Estimated by a model fitted to DFT

ML-predicted r2SCAN+rVV10 gives hexagonal Hf(0001) on top of monoclinic Sr2Ru3O10(10-1) a work of separation of 7.6 J/m².
ML-predicted r2SCAN+rVV10 predicts that the interface between Pt(001) and Zr-terminated Zr2SnC(0001) (211 MAX type) (remark: this method has passed no lab check, and failed one on pairs that react) has a work of separation of 6.18 J/m².
ML-predicted r2SCAN+rVV10 predicts that rhombohedral SrZrN2(10-14) on top of rhombohedral Ge4As2Te7(0001) has a work of separation of 0.66 J/m².
ML-predicted r2SCAN+rVV10 predicts that P213 RuGe(100) on Fm-3m BaTe(100) has a work of separation of 1.41 J/m².
ML-predicted r2SCAN+rVV10 predicts that Pm-3m SrTl(100) on P63/mmc V2GaC(0001) has a work of separation of 2.66 J/m².
ML-predicted r2SCAN+rVV10 predicts that cubic Ni(111) on top of cubic ScPt3(100) has a work of separation of 4.04 J/m².
ML-predicted r2SCAN+rVV10 gives Cmcm NbB(001) on P63/mcm Hf5Ge3(10-10) a work of separation of 4.86 J/m².
ML-predicted r2SCAN+rVV10 predicts that cubic ScPt(110) on top of trigonal TiS2(0001) (remark: this method failed a lab check: work of separation) has a work of separation of 1.8 J/m².
ML-predicted r2SCAN+rVV10 predicts that cubic Pd(110) on top of cubic Rh(111) has a work of separation of 3.66 J/m².
ML-predicted r2SCAN+rVV10 gives cubic Nb(100) on top of tetragonal NbTe4(110) a work of separation of 2.63 J/m².
ML-predicted r2SCAN+rVV10 gives cubic GeTe(110) on top of cubic SnF3(111) a work of separation of 0.22 J/m².
ML-predicted r2SCAN+rVV10 predicts that the interface between K(110) and LaPO4(010) (monazite type) (remark: this method failed a lab check: a work of adhesion's change between two substrates) has a work of separation of 0.49 J/m².
ML-predicted r2SCAN+rVV10 predicts that cubic Yb(110) on top of hexagonal CdSe(11-20) (remark: this method failed a lab check: work of separation) has a work of separation of 1.72 J/m².
ML-predicted r2SCAN+rVV10 predicts that I41/amd Mo2N(001) on P-3m1 SiTe2(01-11) has a work of separation of 2.06 J/m².
ML-predicted r2SCAN+rVV10 gives Pm-3m SrTl(110) on I4/mmm Pa(110) a work of separation of 1.81 J/m².
ML-predicted r2SCAN+rVV10 gives P6/mmm YCo5(0001) on R-3m B13C2(0001) a work of separation of 4.18 J/m².
ML-predicted r2SCAN+rVV10 predicts that cubic Rb2S(111) on top of cubic Li3Sb(111) has a work of separation of 0.46 J/m².
ML-predicted r2SCAN+rVV10 predicts that tetragonal Hf3Si2(111) on top of orthorhombic Li3PO4(100) (remark: this method failed a lab check: work of separation) has a work of separation of 0.83 J/m².
ML-predicted r2SCAN+rVV10 predicts that CuPd(110) on YOF(0001) (rhombohedral oxyfluoride structure) (remark: this method failed a lab check: a work of adhesion's change between two substrates) has a work of separation of 0.54 J/m².
ML-predicted r2SCAN+rVV10 gives hexagonal TaSi2(10-10) on top of tetragonal CaO2(001) (remark: this method failed a lab check: work of separation) a work of separation of 5.05 J/m².
ML-predicted r2SCAN+rVV10 predicts that rhombohedral NaInSe2(11-20) on top of cubic BaTe(100) has a work of separation of 0.5 J/m².
ML-predicted r2SCAN+rVV10 predicts that Fm-3m YH2(111) on P63/mmc WS2(0001) (remark: this method failed a lab check: work of separation) has a work of separation of 0.71 J/m².
ML-predicted r2SCAN+rVV10 predicts that Fm-3m Ir2P(100) on R-3m TlErS2(0001) (remark: this method failed a lab check: work of separation) has a work of separation of 1.06 J/m².
ML-predicted r2SCAN+rVV10 gives tetragonal TaNi2(001) on top of orthorhombic ZrSi(111) a work of separation of 3.96 J/m².